| formula | method | remark | density (d) [g/cc] |
|---|---|---|---|
| glassy Hf0.73Y0.22Al0.05O1.86 | ML-r2SCAN+rVV10 | a learned potential made the glass | 8.34 |
| glassy Bi0.37Si0.48N0.15 | ML-r2SCAN meta-GGA | a learned potential made the glass | 5.68 |
| glassy Ge0.09Te0.37Se0.54 | ML-r2SCAN+rVV10 | a learned potential made the glass | 4.89 |
| amorphous Al51Zn40Si9 oxide | ML-r2SCAN+rVV10 | a learned potential made the glass | 3.84 |
| glassy Ba0.45Hf0.33Lu0.22O1.44 | ML-r2SCAN+rVV10 | a learned potential made the glass | 7.20 |
| amorphous Si59Zr22Al19 oxide | ML-r2SCAN+rVV10 | a learned potential made the glass | 2.99 |
| glassy Si0.64Hf0.36O2 | ML-r2SCAN+rVV10 | a learned potential made the glass | 4.48 |
| amorphous Ti48Zn30Sr11Sn11 oxide | ML-r2SCAN+rVV10 | a learned potential made the glass | 4.79 |